BaCu<sub>4</sub>Si<sub>2</sub> [I4/mcm, tetragonal]; ML-r²SCAN; ΔH<sub>f</sub>: -0.2 eV atom⁻¹
Ca<sub>2</sub>PbS<sub>4</sub> [Pmn2<sub>1</sub>, orthorhombic]; ML-r²SCAN+rVV10; ΔH<sub>f</sub>: -1.5 eV atom⁻¹
InZrN<sub>2</sub> [R-3m, rhombohedral]; ML-r²SCAN; ΔH<sub>f</sub>: -0.8 eV atom⁻¹
BaLa<sub>9</sub>ON<sub>8</sub>H [P4/m, tetragonal]; ML-r²SCAN; ΔH<sub>f</sub>: -1.6 eV atom⁻¹
magnesium bromide (MgBr<sub>2</sub>) [Pnma, orthorhombic]; ML-r²SCAN+rVV10; ΔH<sub>f</sub>: -1.7 eV atom⁻¹
Ca3 Hg3 Ho1 Sn6 Y9 [#149]; ML-r²SCAN; ΔH<sub>f</sub>: -0.7 eV atom⁻¹
HfPd2Bi [P4/mmm]; ML-r²SCAN; ΔH<sub>f</sub>: -0.5 eV atom⁻¹
YPd<sub>5</sub>Cu<sub>4</sub> [P4/mmm, tetragonal]; ML-r²SCAN; ΔH<sub>f</sub>: -0.3 eV atom⁻¹
Gd<sub>2</sub>Fe<sub>2</sub>CP<sub>2</sub> [C2/m, monoclinic]; ML-r²SCAN; ΔH<sub>f</sub>: -0.9 eV atom⁻¹
LaMgRu [P-4m2, tetragonal]; ML-r²SCAN; ΔH<sub>f</sub>: -0.1 eV atom⁻¹
MoF<sub>2</sub>Cl<sub>2</sub> [P2/c, monoclinic]; ML-r²SCAN+D4; ΔH<sub>f</sub>: -1.9 eV atom⁻¹
Ba<sub>4</sub>Ge<sub>2</sub>Bi<sub>5</sub> [P2/m, monoclinic]; ML-r²SCAN+rVV10; ΔH<sub>f</sub>: -0.7 eV atom⁻¹